A fitted model's guesses for real and hypothetical materials.

ML-HSE06 run on Zn2Sn3O8 [C2/m] finished: ε_inf = 3.7
ML-r²SCAN run on MgPtMoO6 [P-1] finished: ε_inf = 6.7
ML-r²SCAN run on Mg2Ag2Br3Cl3 [No. 1] finished: optical dielectric constant calculated with r2SCAN = 3.3
ML-PBEsol+U run on NiTeO4 [No. 13] finished: ε_inf = 5.1
ML-r2SCAN and r2SCAN+rVV10 run on K3SbTe3 [No. 12] finished: ε_inf = 5.0
ML-HSE06 run on CsNaCdTe2 [No. 66] finished: ε_inf = 5.0
ML-HSE06, on the structure from r2SCAN+U run on BiCo3O8 [No. 76] finished: ε_inf = 7.3
ML-r2SCAN+U and HSE06 run on RuO(PO4) [No. 33] finished: ε_inf = 6.1
ML-HSE06 run on MgSbO3F·3H2O [P-1] finished: ε_inf = 2.5
ML-HSE06, on the structure from r2SCAN+U run on Li2CeYF8 [No. 82] finished: ε_inf = 2.2
ML-r2SCAN+U+rVV10 and HSE06 run on manganese(II) bromide [No. 12] finished: ε_inf = 3.7
ML-HSE06 run on SiSb6Te2O21 [No. 2] finished: ε_inf = 4.0
ML-r²SCAN run on uranyl molybdate [No. 31] finished: optical dielectric constant calculated with r2SCAN = 4.0
ML-r2SCAN and r2SCAN+rVV10 run on Ag4Ge2Te4SeS [No. 68] finished: ε_inf = 12
ML-HSE06 run on CuH2ZrO4 [Pna21] finished: ε_inf = 3.7
ML-HSE06 run on Li5TaO5 [Ccc2] finished: ε_inf = 3.0
ML-r2SCAN+U and HSE06 run on SrCuZn2F8 [No. 65] finished: ε_inf = 2.2
ML-r²SCAN run on Mg2SnSiN4 [No. 31] finished: optical dielectric constant calculated with r2SCAN = 4.8
ML-r²SCAN run on KNdO2 [No. 194] finished: ε_inf = 3.5
ML-r²SCAN run on Rb2Mg9ZnH8N10 [No. 53] finished: ε_inf = 3.4
ML-HSE06 run on Ti6Nb17WO36 [No. 1] finished: ε_inf = 8
ML-r2SCANh run on HfBe2Si3O10 [P-3] finished: ε_inf = 2.8
ML-r²SCAN run on magnesium fluoride [No. 225] finished: ε_inf = 2.0
ML-HSE06 run on CsLuMo2O8 [No. 4] finished: ε_inf = 3.1
ML-HSE06 run on tantalum oxyphosphate [No. 58] finished: ε_inf = 3.3
ML-r²SCAN run on Ra2Sc2O5 [No. 5] finished: optical dielectric constant calculated with r2SCAN = 4.0
ML-r²SCAN run on CrVO5 [No. 62] finished: ε_inf = 5.3
ML-r²SCAN run on Sr(PBr6)2 [P-4m2] finished: optical dielectric constant calculated with r2SCAN = 3.6
ML-HSE06 run on Li2Si10H10 [No. 181] finished: ε_inf = 5.6
ML-HSE06 run on Al2In2Te3O3 [No. 36] finished: ε_inf = 6.5
ML-HSE06 run on CaGd6V4O20 [P3] finished: ε_inf = 4.3
ML-HSE06 run on LaBi3O6 [No. 148] finished: ε_inf = 4.8